Machine-learning estimates, not calculations

{"compound": "film of TaNi2(110) (I4/mmm) on Ru7B3(10-10) (P6_3mc)", "method": "ML-estimated r2SCAN+rVV10", "work of separation (WoS) [J m-2]": 5.41}
{"compound": "film of lanthanum dihydride (110) (Fm-3m) on ThNi2(0001) (P6/mmm)", "method": "ML-estimated r2SCAN+rVV10", "work of separation (WoS) [J m-2]": 2.38}
{"compound": "barium(110) coating on zirconium silicate (101)", "method": "ML-estimated r2SCAN+rVV10", "remark": "this method failed a lab check: a work of adhesion's change between two substrates", "interfacial cleavage energy [J m-2]": 1.38}
{"compound": "film of ruthenium diboride (001) (Pmmn) on ruthenium(10-11) (P6_3/mmc)", "method": "ML-estimated r2SCAN+rVV10", "work of separation (WoS) [J m-2]": 4.44}
{"compound": "film of rhodium silicide (110) (P2_13) on sodium iodide (100) (Fm-3m)", "method": "ML-estimated r2SCAN+rVV10", "remark": "this method failed a lab check: work of separation", "work of separation (WoS) [J m-2]": 0.34}
{"compound": "Im-3m V(110) on I4/mcm RbN3(001)", "method": "ML-estimated r2SCAN+rVV10", "remark": "this method failed a lab check: work of separation", "work of separation (WoS) [J m-2]": 2.58}
{"compound": "film of V3B4(001) (Immm) on YMg(100) (Pm-3m)", "method": "ML-estimated r2SCAN+rVV10", "work of separation (WoS) [J m-2]": 2.72}
{"compound": "film of KSmS2(10-14) (R-3m) on aluminum antimonide (110) (F-43m)", "method": "ML-estimated r2SCAN+rVV10", "work of separation (WoS) [J m-2]": 0.54}
{"compound": "Pm-3n Nb3Ge(100) on P4/nmm PaAs2(001)", "method": "ML-estimated r2SCAN+rVV10", "work of separation (WoS) [J m-2]": 2.45}
{"compound": "film of diplatinum silicide (100) (I4/mmm) on tin dioxide (100) (P4_2/mnm)", "method": "ML-estimated r2SCAN+rVV10", "remark": "this method failed a lab check: work of separation", "work of separation (WoS) [J m-2]": 1.42}
{"compound": "film of LuIr2(100) (Fd-3m) on Nb3Si(100) (P4_2/n)", "method": "ML-estimated r2SCAN+rVV10", "work of separation (WoS) [J m-2]": 5.04}
{"compound": "film of tungsten monoboride (001) (I4_1/amd) on Ag2ZnSiS4(010) (Pc)", "method": "ML-estimated r2SCAN+rVV10", "remark": "this method failed a lab check: work of separation", "work of separation (WoS) [J m-2]": 1.28}
{"compound": "Pm-3m NbRh3(100) on Pbam Ru5Si3(010)", "method": "ML-estimated r2SCAN+rVV10", "work of separation (WoS) [J m-2]": 4.86}
{"compound": "film of iron(110) (Im-3m) on diniobium carbide (100) (Pnma)", "method": "ML-estimated r2SCAN+rVV10", "work of separation (WoS) [J m-2]": 3.39}
{"compound": "film of ditungsten boride (211) (I4/mcm) on magnesium(10-10) (P6_3/mmc)", "method": "ML-estimated r2SCAN+rVV10", "work of separation (WoS) [J m-2]": 2.95}
{"compound": "film of molybdenum dioxide (100) (P2_1/c) on potassium bismuth sulfide (11-20) (R-3m)", "method": "ML-estimated r2SCAN+rVV10", "remark": "this method failed a lab check: work of separation", "work of separation (WoS) [J m-2]": 0.65}
{"compound": "R-3m PtCoO2(0001) on P63/mmc MoS2(0001)", "method": "ML-estimated r2SCAN+rVV10", "remark": "this method failed a lab check: work of separation", "work of separation (WoS) [J m-2]": 2.51}
{"compound": "film of molybdenum(111) (Im-3m) on bismuth oxyselenide (103) (I4/mmm)", "method": "ML-estimated r2SCAN+rVV10", "remark": "this method failed a lab check: work of separation", "work of separation (WoS) [J m-2]": 2.28}
{"compound": "film of titanium(III) oxide (01-12) (R-3c) on InGa3N4(010) (Cm) [wurtzite (11-20)]", "method": "ML-estimated r2SCAN+rVV10", "remark": "this method failed a lab check: work of separation", "work of separation (WoS) [J m-2]": 2.67}
{"compound": "P63/mmc PdTe(0001) on Fm-3m Mg2Sn(111)", "method": "ML-estimated r2SCAN+rVV10", "remark": "this method failed a lab check: work of separation", "work of separation (WoS) [J m-2]": 2.11}
{"compound": "film of iron carbide (010) (Pnma) on titanium monoselenide (10-10) (P6_3/mmc)", "method": "ML-estimated r2SCAN+rVV10", "work of separation (WoS) [J m-2]": 2.44}
{"compound": "Cmcm TiSi2(010) on P21/c TaON(100)", "method": "ML-estimated r2SCAN+rVV10", "remark": "this method failed a lab check: work of separation", "work of separation (WoS) [J m-2]": 2.25}
{"compound": "film of platinum manganese (001) (P4/mmm) on LaOS(111) (Cmce)", "method": "ML-estimated r2SCAN+rVV10", "remark": "this method failed a lab check: work of separation", "work of separation (WoS) [J m-2]": 1.63}
{"compound": "film of Cu15Si4(100) (I-43d) on titanium monoselenide (10-10) (P6_3/mmc)", "method": "ML-estimated r2SCAN+rVV10", "work of separation (WoS) [J m-2]": 1.45}